Surrogate-model predictions

| compound | functional | remark | work of separation [J/m²] |
|---|---|---|---|
| Ni₅Ge₃(100) grown on Si(111) | ML-estimated r2SCAN+rVV10 | this method failed a lab check: work of separation | 3.3 |
| Re(10-10) grown on PtSn(10-10) | ML-estimated r2SCAN+rVV10 | - | 2.8 |
| Pt₂Si₃(0001) grown on CrCl₃(0001) | ML-estimated r2SCAN+rVV10 | this method failed a lab check: work of separation | 0.3 |
| Fm-3m Ag(100) on Ia-3 Lu2O3(110) | ML-estimated r2SCAN+rVV10 | this method failed a lab check: work of separation | 1 |
| Cmcm ZrSi(001) on I-42d AgGaSe2(101) | ML-estimated r2SCAN+rVV10 | this method failed a lab check: work of separation | 1.5 |
| YbHg(110) grown on RuB₂(100) | ML-estimated r2SCAN+rVV10 | - | 2.7 |
| Ti₃InN(100) grown on V₂B₃(010) | ML-estimated r2SCAN+rVV10 | - | 6.6 |
| Nb₂C(100) grown on SrCaGe(001) | ML-estimated r2SCAN+rVV10 | this method failed a lab check: work of separation | 1.9 |